Estimated by a model fitted to DFT

- Im-3m Li(110)/P6_3/mmc NbSe2(0001) junction: ML-predicted r2SCAN+rVV10 work of separation 2.2 J/m2
- Pm-3m ScPt3(111) on Fm-3m Co2MnGe(110): ML-predicted r2SCAN+rVV10 work of separation 3.87 J/m2
- Pm-3m MgPd(110)/Pmn2_1 Te2SO7(010) junction: ML-predicted r2SCAN+rVV10 (remark: this method failed a lab check: work of separation) work of separation 0.56 J/m2
- P4/nmm LaOCl(001)/Fm-3m CdF2(110) junction: ML-predicted r2SCAN+rVV10 work of separation 0.66 J/m2